Crystal & Symmetry & Method & Vibrational energy at 0 K [meV per atom] \\
\hline
Cd2MgSe3 & No. 44 & ML-r²SCAN+rVV10 & 27.3 \\
CaNbSbO6 & No. 163 & ML-r²SCAN & 69.5 \\
Lu4Zr3O12 & No. 1 & ML-r²SCAN & 62.6 \\
Li3Yb4AgF16 & No. 2 & ML-r²SCAN & 49.4 \\